ML-r²SCAN predicts that Cu1 K1 Pd1 S5 (space group P2_1/m) has a mean electron effective mass of 1.52 m_e. ML-r2SCAN+U predicts that Ba2 Lu1 Mo1 O6 (space group Immm) has a mean electron effective mass of 0.98 m_e. ML-r2SCAN+rVV10 gives Cs2 Se2 Te1 Zr1 (space group Cmcm) a mean electron effective mass of 0.74 m_e. ML-r2SCAN+rVV10 gives MgAl2GeN4 (space group Pmn21) a mean electron effective mass of 0.30 m_e. ML-r2SCAN+rVV10 predicts that In1 Sc5 Se8 (space group I-4) has a mean electron effective mass of 1.22 m_e. ML-r2SCAN+rVV10 predicts that C2H5Li2NO6S (space group Pna2_1) has a mean electron effective mass of 6.9 m_e. ML-r2SCAN+rVV10 gives H14 N4 Se1 Sn16 Te1 (space group P-1) a mean electron effective mass of 0.56 m_e. ML-r²SCAN predicts that KNa3Ag4F8 (space group P-1) has a mean electron effective mass of 0.60 m_e. ML-r2SCAN+rVV10 predicts that Bi1 Ca2 In1 S5 (space group Cmc2_1) has a mean electron effective mass of 0.49 m_e. ML-r2SCAN+rVV10 gives Ce1 Na1 S1 Se1 (space group R3m) a mean electron effective mass of 11.7 m_e. ML-r²SCAN gives In8 K29 Nb3 O34 (space group Cmmm) a mean electron effective mass of 0.52 m_e. ML-r²SCAN gives O7 Pd2 Sc2 (space group Fd-3m) a mean electron effective mass of 1.19 m_e. ML-r²SCAN gives Bi1 O32 Sr12 V7 (space group P1) a mean electron effective mass of 7.5 m_e. ML-r²SCAN gives Al2 Cu2 O5 (space group C2/m) a mean electron effective mass of 7.0 m_e. ML-r²SCAN gives Ga2 O8 Ra1 Si2 (space group P2_1/c) a mean electron effective mass of 0.45 m_e. ML-r2SCAN+U predicts that Ba1 Co1 Lu2 O5 (space group Pnma) has a mean electron effective mass of 7.9 m_e.